Machine-learning estimates, not calculations

At the ML-r2SCAN+rVV10 level, I4/mmm TiH2(101) on Fd-3m Ti2C(111) shows a work of separation of 4 J/m². According to ML-r2SCAN+rVV10, Cmcm Sr3Sn2O7 (100)/Cmc21 Rb2Se3 (010) has a work of separation of 0.5 J/m². At the ML-r2SCAN+rVV10 level, Fd-3m Bi2Ir2O7 (100)/P-6m2 TaN (10-10) shows a work of separation of 1.3 J/m². At the ML-r2SCAN+rVV10 level, P-3m1 TiTe2(0001) on Pm-3m LaPd3(110) shows a work of separation of 1.5 J/m². According to ML-r2SCAN+rVV10, P-3m1 Ni2In3 (0001)/Fm-3m Rb2PtCl6 (111) (remark: this method failed a lab check: work of separation) has a work of separation of 0.6 J/m². At the ML-r2SCAN+rVV10 level, a film of Ga (010) on ilmenite-structured MgTiO3 (10−14) (remark: this method failed a lab check: a work of adhesion's change between two substrates) shows a work of separation of 0.6 J/m². At the ML-r2SCAN+rVV10 level, Pm-3m SrTl (110)/P4/mmm CoPt (001) shows a work of separation of 2.6 J/m². According to ML-r2SCAN+rVV10, P4mm BaTiO3 (100)/I4/mmm KrF2 (112) has a work of separation of 1 J/m². At the ML-r2SCAN+rVV10 level, P6/mmm YSi2 (10-11)/Fm-3m CsH (110) (remark: this method failed a lab check: work of separation) shows a work of separation of 0.6 J/m². At the ML-r2SCAN+rVV10 level, Pm-3m ScPd3 (111)/Fd-3m MgAl2O4 (111) (remark: this method failed a lab check: work of separation) shows a work of separation of 2.8 J/m². At the ML-r2SCAN+rVV10 level, Fm-3m RbCl(100) on F-43m GaN(110) shows a work of separation of 0.6 J/m². At the ML-r2SCAN+rVV10 level, P63/mmc Co(10-10) on Pm-3m Ca3BiN(100) (remark: this method failed a lab check: work of separation) shows a work of separation of 1.8 J/m².